Values estimated by a neural network for possibly hypothetical materials.

ML-HSE06 + spin-orbit coupling run on interface of In0.5Al0.5As0.1875P0.8125 with ZnSeTe (12.5% Te), (110) orientation, at the in-plane lattice constant of ZnSe (remark: this method failed a lab check) finished: electron barrier from the first layer into the second = -0.02 eV
ML-HSE06 + spin-orbit coupling run on In0.25Ga0.75As/In0.4375Al0.375Ga0.1875As on In0.25Ga0.75As(001) (remark: this method failed a lab check) finished: electron barrier from the first layer into the second = 0.28 eV